Surrogate-model predictions for materials that may not exist.

## a-Al-Ta-Ba-O (cation ratio Al:Ta:Ba = 63:29:8)
ML-DFT-r2SCAN results
remark: a learned potential made the glass
static dielectric constant: 11.5